A fitted model's guesses for possibly hypothetical materials

ML-r2SCAN predicts that CaIn2(As2O7)2 in C2/c (remark: without LO-TO splitting) has a highest Γ-point phonon frequency of 964 cm^-1.
ML-r2SCAN predicts that the (100) ScIn surface in Pm-3m has a r²SCAN ΔE_ads(O) of -3.42 eV.
ML-HSE06 + SOC predicts that the ZnSeTe (31.25% Te)–AlAsP (6.25% P) heterointerface, coherently strained to (001)-oriented GaAs (remark: this method failed a lab check) has a valence-band edge of ZnSe0.6875Te0.3125 above that of AlAs0.9375P0.0625 of 0.18 eV.
ML-r2SCAN predicts that amorphous SiO2/HfO2 with an oxide layer of 50% B and 50% Yb (remark: a learned potential made the glass; this method failed a lab check; the HfO2 is largely crystalline) has a ΔVT of -0.196 V.
ML-r2SCAN predicts that Ca4Mg4SeS7 in P3m1 has a me* of 0.50 m_e.
ML-r²SCAN+rVV10 predicts that the (112) Ni7Zn surface in P4/mmm has a work function φ of 4.97 eV.
ML-r²SCAN+rVV10 with HSE06 band edges predicts that monolayer InSe on TaC(100) (remark: this method failed a lab check) has an n-type SBH of -0.01 eV.
ML-r2SCAN predicts that the (Ru_La + La_Ru) defect complex in LaAuRuO4 in P2_1/m (charge: 0) has an antisite pair formation energy (nearby sites) of 3.76 eV.
ML-r2SCAN predicts that NaSrCu15Ru2O16 in I-4 has a bulk modulus B of 118 GPa.
ML-r2SCAN gives BaB6O in P4/mmm a formation energy of -0.86 eV atom⁻¹.
ML-HSE06 gives Na6PrIr4Br6Cl13 in R3m (remark: 4f levels left out) an estimated electronic band gap of 2.89 eV.
ML-HSE06 gives Tl2In3Ga3Se14 in I-4 an estimated electronic band gap of 1.70 eV.
ML-r2SCAN gives the (113) La4YAu5 surface in P4/mmm a specific surface energy of 0.92 J m⁻².
ML-r2SCAN predicts that a TiRu/silicon(111) Schottky contact has an interfacial energy σ of 0.83 J m⁻².
ML-HSE06 + SOC gives the In0.625Al0.25Ga0.125As–In0.0625Al0.5Ga0.4375As0.6875Sb0.3125 heterointerface, coherently strained to (001)-oriented InP (remark: this method failed a lab check) a valence-band edge of In0.625Al0.25Ga0.125As above that of In0.0625Al0.5Ga0.4375As0.6875Sb0.3125 of -0.20 eV.
ML-r²SCAN+U gives Cs2VBr4F2 in C2/m a hole effective mass mh* of 4.1 m_e.
ML-r2SCAN gives V12ReOs3 in Fm-3 a bulk modulus B of 262 GPa.
ML-r2SCAN predicts that the (Mn_Mo + Mo_Mn) defect complex in Mn2MoO5 in I4_1/amd (charge: 0) has an antisite pair formation energy (nearby sites) of 2.72 eV.
ML-r²SCAN+U+rVV10 predicts that MgGa2Cl8 in C2/c (remark: without LO-TO splitting) has a highest Γ-point phonon frequency of 432 cm^-1.
ML-HSE06 + SOC gives AlAs0.5625Sb0.4375/InP0.625Sb0.375 on InP(110) (remark: this method failed a lab check) a valence-band edge of AlAs0.5625Sb0.4375 above that of InP0.625Sb0.375 of -0.51 eV.
ML-r²SCAN+rVV10 predicts that SrO-terminated strontium titanate (001) (cubic perovskite structure) with a ruthenium(0001) overlayer (remark: this method failed a lab check) has an ideal work of separation (W_sep) of 0.88 J m⁻².
ML-HSE06 predicts that Ba2GeP2 in P2_1/c has an estimated electronic band gap of 0.96 eV.
ML-r²SCAN+rVV10 predicts that melt-quenched amorphous Ta2O5–SiO2–TiO2 (77 mol% Ta2O5, 19.5 mol% SiO2, 3.5 mol% TiO2) (remark: a learned potential made the glass) has a density ρ of 6.84 g cm⁻³.
ML-r2SCAN predicts that the a-SiO2/a-HfO2 heterostructure with a ternary oxide interlayer of 75 cation% Rb and 25 cation% Nb (remark: a learned potential made the glass; this method failed a lab check; the HfO2 is largely crystalline) has a ΔVT of -1.645 V.